MoGaCdO$_{4}$ in R3m; ML-r²SCAN+U; lead of parallel spins over the best other order: -33 meV per magnetic atom
Cu$_{9}$Rh$_{3}$V$_{4}$ in P$\bar{4}$2m; ML-DFT-r2SCAN; lead of parallel spins over the best other order: -8 meV per magnetic atom
Ir$_{3}$Rh$_{2}$ in P6$_{3}$/mmc; ML-DFT-r2SCAN; lead of parallel spins over the best other order: 3 meV per magnetic atom
GaPt$_{4}$Co$_{3}$ in Pmmm; ML-DFT-r2SCAN; lead of parallel spins over the best other order: 15 meV per magnetic atom
LaRuZn3 in P21/m; ML-DFT-r2SCAN; lead of parallel spins over the best other order: -1 meV per magnetic atom
NbSnCoO$_{6}$ in P4$_{2}$nm; ML-r²SCAN+U; lead of parallel spins over the best other order: -5 meV per magnetic atom
NiVGe$_{2}$ in C2; ML-DFT-r2SCAN; lead of parallel spins over the best other order: -18 meV per magnetic atom
CuS$_{2}$O$_{5}$ in C2/c; ML-r²SCAN+U+rVV10; lead of parallel spins over the best other order: -23 meV per magnetic atom
NdCo3B2 in P6/mmm; ML-DFT-r2SCAN (remark: 4f moments left out); lead of parallel spins over the best other order: -16 meV per magnetic atom
Cu$_{3}$Pt$_{9}$B$_{5}$ in P$\bar{6}$2m; ML-DFT-r2SCAN; lead of parallel spins over the best other order: -1 meV per magnetic atom
Ga$_{31}$MoO$_{48}$ in P1; ML-DFT-r2SCAN; lead of parallel spins over the best other order: 0 meV per magnetic atom
CoErSi in Pnma; ML-DFT-r2SCAN (remark: 4f moments left out); lead of parallel spins over the best other order: -24 meV per magnetic atom